Estimates for ideal, clean interfaces

the InGaO$_3$(0001) (P6$_3$/mmc)/RbNdO$_2$(10-14) (R-3m) interface was studied in ML-predicted r2SCAN+rVV10, where its work of separation equals 1.31 J/m2.
the Co$_2$AlSi$_2$(01-11) (P-3m1)/AgCuS(010) (Cmcm) interface was studied in ML-predicted r2SCAN+rVV10 (remark: this method failed a lab check: work of separation), where its work of separation equals 1.79 J/m2.
the HfZrO$_4$(001) (P2$_1$) [ferroelectric hafnia (100)]/MgTe$_2$(100) (Pa-3) interface was studied in ML-predicted r2SCAN+rVV10, where its work of separation equals 0.79 J/m2.
Within ML-predicted r2SCAN+rVV10, the Ac(100) (Fm-3m)/Ni$_2$Si(100) (Pnma) interface is found to have a work of separation of 3.07 J/m2.
the PtAs$_2$(100) (Pa-3)/Xe(100) (Fm-3m) interface was studied in ML-predicted r2SCAN+rVV10, where its work of separation equals 0.18 J/m2.
the Co$_2$FeAl(111) (Fm-3m)/VB$_2$(10-11) (P6/mmm) interface was studied in ML-predicted r2SCAN+rVV10, where its work of separation equals 3.84 J/m2.
Within ML-predicted r2SCAN+rVV10, the Mo$_3$Te$_4$(10-11) (R-3)/Ga$_2$O$_3$(01-12) (R-3c) interface (remark: this method failed a lab check: work of separation) is found to have a work of separation of 0.7 J/m2.
Within ML-predicted r2SCAN+rVV10, the AgMg(110)–MgCO$_3$(10−14) interface (remark: this method failed a lab check: a work of adhesion's change between two substrates) is found to have a work of separation of 0.53 J/m2.